Formula, Symmetry, Method, Electronic contribution to the dielectric constant
NbOCl2, C2, ML-DFT-HSE06, 4.63
CsThSbTe, R3m, ML-DFT-HSE06, 7.74
uranium manganese bromide UMn2Br5, Pbam, ML-DFT-HSE06, 4.07
Cl6MgSnTi2, P-1, ML-r2SCAN+U and HSE06, 3.91